Estimates only: a machine-learned model predicted what each named method would give, and no value below is a calculation or measurement. Some random noise has been added.

The table lists the ML-predicted r²SCAN+rVV10 film-substrate work of separation (including relaxation, with the impurity remaining on the surface where it is more stable) for Pt(111) on rock salt-type MgO(110) with an amount of nitrogen equivalent to 3/4 ML between them (remark: this method failed a lab check: a work of adhesion's change between two substrates) as 0.1 J/m2.
Note that the ML-predicted r²SCAN+rVV10 work of separation (relaxed, with the impurity staying on whichever surface gives the lower energy) for CuAu(101) bonded to ζ-Fe2N-type V2C(110) with 5.5e14 atoms/cm² of sulfur in between (remark: this method has passed no lab check, and failed one on pairs that react) is about 0.84 J/m2.
For the Cu(111)/MoSi-terminated A15-type Mo3Si(001) interface after the addition of an amount of boron equivalent to 0.41 ML (remark: not checked against measurements), we find the ML-predicted r2SCAN interfacial work of separation (both surfaces relaxed, impurity retained by the one that binds it more strongly) to be 3.1 J/m2.
For reference, the ML-predicted r²SCAN+rVV10 relaxed adhesion energy (work per area to split the interface, minimized over which surface keeps the impurity) for the Cr(110)/rock salt-type NbN(001) interface with sulfur impurities at 1.0e15 cm⁻² (remark: this method has passed no lab check, and failed one on pairs that react) is 1.1 J/m2.
ML-predicted r2SCAN work of separation for the TiN(001)/MnP-type NiGe(210) interface after the addition of chlorine at a coverage of 0.42 ML (remark: not checked against measurements): 0.4 J/m2.
Within the ML-predicted r2SCAN approximation, the impurity-modified work of separation for Bi(0001) on W-terminated CuAl2-type W2B(001) with 2.4 carbon atoms per square nanometre trapped beneath the film (remark: not checked against measurements) takes the value 1.5 J/m2.
Method: ML-predicted r²SCAN+rVV10; property: relaxed work of adhesion; structure: the Cu(111)-on-ilmenite-type ZnTiO3(0001) interface carrying 4.5e14 atoms/cm² of zirconium (remark: this method failed a lab check: a work of adhesion's change between two substrates); value: about 3.3 J/m2.
System: CuAu(101)/rhombohedral oxyfluoride-type YOF(0001) with 7.3e14 atoms/cm² of sulfur between film and substrate (remark: this method failed a lab check: a work of adhesion's change between two substrates); functional: ML-predicted r²SCAN+rVV10; interfacial work of separation (both surfaces relaxed, impurity retained by the one that binds it more strongly): 0.3 J/m2.
System: a layer of NiAl(110) on a substrate of rutile-type MgF2(110) with an amount of carbon equivalent to 3/4 ML sandwiched between them (remark: not checked against measurements); functional: ML-predicted r2SCAN; film-substrate work of separation (including relaxation, with the impurity remaining on the surface where it is more stable): about 0.5 J/m2.
For a layer of NiAl(110) on a substrate of anti-CdI2-type Ta2C(01-11) with 7.2 carbon atoms per square nanometre sandwiched between them (remark: this method has passed no lab check, and failed one on pairs that react), the ML-predicted r²SCAN+rVV10 impurity-modified work of separation is about 3.5 J/m2.
Modelling Sn(100) bonded to rock salt-type VC(110) with carbon at an areal density of 6.9 nm^-2 in between (remark: not checked against measurements) with ML-predicted r2SCAN, one finds that the relaxed film-substrate work of separation is 0.6 J/m2.
For the relaxed film-substrate work of separation of the W(110)-on-TaN-terminated TaN(10-11) (tungsten carbide type) interface carrying 12.2 atoms/nm² of magnesium (remark: this method has passed no lab check, and failed one on pairs that react), ML-predicted r²SCAN+rVV10 yields 2.9 J/m2.
